# Properties predicted by machine learning for known or invented materials (not simulated directly)

| Formula | Space group | System | Theory | Lattice thermal conductivity κL [W m-1 K-1] |
|---|---|---|---|---|
| Ag3Ca2O44P9Se2Zr6 | R-3c | for T = 300 K | ML-r²SCAN | 0.8 |
| SrThP2 | I41/amd | at 300 K | ML-r²SCAN+rVV10 | 8 |
| SrHf4(SbO4)6 | R-3 | at 300 K | ML-r²SCAN | 2.2 |
| BaHf2O5 | Fddd | for T = 300 K | ML-r²SCAN | 2.6 |
| Au2GeMgS4 | P-42c | for T = 300 K | ML-r²SCAN | 1.8 |
| Ag2SiSe3 | Cmc21 | at 300 K | ML-r²SCAN | 0.4 |
| AuGa2LiO4 | P-6m2 | for T = 300 K | ML-r²SCAN | 18 |
| Al4MgO7 | C2/c | for T = 300 K | ML-r²SCAN | 9 |
| Hf2O5Zn | Cmc21 | for T = 300 K | ML-r²SCAN | 5 |
| AsOBr3 | C222 | at 300 K | ML-r²SCAN+rVV10 | 0.6 |
| Er2HgO4 | C2/m | at 300 K | ML-r²SCAN | 5 |
| O6Sc3Y | R-3 | for T = 300 K | ML-r²SCAN | 9 |
| Li2InGaS4 | I-4 | at 300 K | ML-r²SCAN | 10 |
| Li4FeNb3O12 | R3 | at 300 K | ML-r²SCAN | 4 |
| AgSe2SrTeY | Cmcm | for T = 300 K | ML-r²SCAN+rVV10 | 1.5 |
| germanium carbide | R3m | for T = 300 K | ML-r²SCAN | 191 |